| compound | symmetry | case | theory | remark | ε(+1/0) − Ev [eV] |
|---|---|---|---|---|---|
| NH4CoBr3 | P-1, #2 | V_N | ML-r²SCAN with HSE06 band edges | further charges may be stable | 1.25 |
| Cu2MgGeTe4 | I-42m, #121 | V_Te | ML-hybrid DFT (HSE06) | further charges may be stable | 0.12 |
| W3Te2Se4 | P-6m2, #187 | F_Se | ML-hybrid DFT (HSE06) | further charges may be stable | 0.63 |
| VAsO5 | R3m | O on V's site | ML-r²SCAN with HSE06 band edges | further charges may be stable | 1.56 |
| Mg4Cd9Hg3Se16 (magnesium cadmium mercury selenide) | Cm, #8 | Cd_i | ML-hybrid DFT (HSE06) | further charges may be stable | 1.63 |
| LuAlAs2 (lutetium aluminum arsenide) | R3m, #160 | Si_Al | ML-hybrid DFT (HSE06) | further charges may be stable | 0.99 |
| orthorhombic barium germanate | - | C_O | ML-r²SCAN with HSE06 band edges | further charges may be stable | 3.20 |
| strontium molybdate | I4_1/a, #88 | H_i | ML-hybrid DFT (HSE06) | further charges may be stable | 3.90 |
| LaY3Te3SeS2 | Pnma, #62 | Fe_i | ML-r²SCAN with HSE06 band edges | further charges may be stable | 0.88 |
| AgHgVO4 | Imma | Y on Hg's site | ML-r²SCAN with HSE06 band edges | further charges may be stable | 2.16 |
| nickel chromate | Cmcm, #63 | Cr_Ni | ML-r²SCAN with HSE06 band edges | further charges may be stable | 2.45 |
| Ca2Si | Pnma | interstitial H | ML-hybrid DFT (HSE06) | further charges may be stable | 0.42 |